According to ML-r²SCAN+rVV10, the TaSi₂(0001)–Ni(001) interface (remark: this method failed a lab check) has a work of separation (WoS) of 5.14 J/m^2.